Machine-learning estimates (not calculations).

- CuZn₇ in Fm3̄m, (111) facet: ML-RPBE NH₃ adsorption energy using the revised PBE functional of Hammer, Hansen and Nørskov -0.15 eV